Surrogate-model predictions

ML-HSE06 predicts that an extra, interstitial K atom beside Ta replacing a Hf atom in monoclinic HfO2 has a binding energy for Ta_Hf(-1) + K_i(0) → Ta_Hf–K_i(-1) of 0.47 eV. surrogate HSE06 gives Ba occupying one Si site paired with the O-on-Si substitution at nearest-neighbour distance in 3C-SiC a pair binding energy at total charge -2 of 2 eV.